Properties predicted by machine learning for possibly hypothetical materials (not first-principles results):

With ML-HSE06+SOC, we obtain for In0.0625Al0.9375As0.3125P0.6875/GaP on GaP(110) (remark: this method failed a lab check) a ΔEc (GaP relative to In0.0625Al0.9375As0.3125P0.6875) of 0.64 eV.
With ML-HSE06+SOC, we obtain for the InxGa1−xAs (x = 0.1875)/InxGa1−xAs (x = 0.25) heterojunction on Si0.25Ge0.75(001) (remark: this method failed a lab check) a ΔEc (In0.25Ga0.75As relative to In0.1875Ga0.8125As) of -0.05 eV.